Within ML-DFT (r2SCAN), Sc5TiTa6 [Cmmm] is found to have a plasma energy of 3.19 eV.

Within ML-r2SCAN with HSE06's shift, a-Al7As44Te49 (at.%) (remark: a learned potential made the glass; this method failed a lab check) is found to have an estimated Tauc-plot optical bandgap of 0.77 eV.

amorphous Ge15Sb14Sn8Se63 was studied in an ML model of a learned potential, where its density ρ equals 4.68 g/cm³.

the Ca(001)–Al2O3(11−20) (corundum type) interface was studied in ML-r2SCAN+rVV10 with HSE06 band edges, where its n-type SBH equals 2.35 eV.

Within ML-DFT (r2SCAN), a-(La2O3)0.287(SiO2)0.529(Al2O3)0.184 (remark: a learned potential made the glass) is found to have a formation energy per atom of -3.33 eV per atom.

the KI(100)/BAsO4(100) heterojunction, fit 2 was studied in ML-r2SCAN+rVV10 with HSE06 band edges, where its valence band offset of the film with respect to the substrate equals 5.26 eV.

Within ML-DFT (r2SCAN), CaZnO2 [Pnma, no. 62] is found to have an E_form of -2.38 eV per atom.

Within an ML model of a dielectric-dependent hybrid + spin-orbit coupling, a β-Al1.25In0.25Ga0.5O3/β-(AlxGa1−x)2O3 (x = 0.125) heterostructure, coherently strained to (001)-oriented β-Al0.75Ga1.25O3 (remark: this method failed a lab check) is found to have a conduction band offset of the second layer with respect to the first layer of -0.44 eV.

GaAs(110) with a HfPd3 overlayer was studied in ML-r2SCAN with HSE06 band edges (remark: this method failed a lab check), where its n-type SBH equals 0.62 eV.

a-(In2O3)0.515(BaO)0.485 was studied in ML-r2SCAN+rVV10 (remark: a learned potential made the glass), where its formation energy per atom equals -2.11 eV per atom.

a β-Al0.25In0.25Ga1.5O3/β-AlGaO3 heterostructure, coherently strained to (010)-oriented β-AlGaO3 was studied in an ML model of a dielectric-dependent hybrid + spin-orbit coupling (remark: this method failed a lab check), where its valence band offset of the first layer with respect to the second layer equals 0.08 eV.

Within ML-DFT (r2SCAN), a V_Se^{×} center in Ba8Bi3PSe2 [C2, no. 5] (Se-rich) is found to have an E_form of 4.86 eV.

Rb2Sc2SnSe6 [C2/m, no. 12] was studied in ML-r2SCAN+rVV10, where its me* equals 0.67 m_0.

Sr7TiV8Ga7Ag14 [Cmmm, no. 65] was studied in ML-DFT (r2SCAN), where its shear elastic modulus equals 30.5 GPa.

Nb11Re4O24 [I4_1/a, no. 88] was studied in ML-DFT (r2SCAN), where its E_form equals -2.40 eV per atom.

Within ML-r2SCAN+rVV10 with HSE06 band edges, Nb3Te(100) on a SrMg2N2(10-11) substrate (remark: this method failed a lab check) is found to have an n-type SBH of 0.93 eV.